Output of a DFT surrogate (not simulated directly).

La2NiRh4Sb3 in P-4m2; ML-r²SCAN; plasma frequency: 2.44 eV
Zr2Co7SiB3 in P6/mmm; ML-r²SCAN; plasma frequency: 2.57 eV
La2Cu7 in P2; ML-r²SCAN; plasma frequency: 2.69 eV
Sc4TiRu3 in I4/mmm; ML-r²SCAN; plasma frequency: 3.50 eV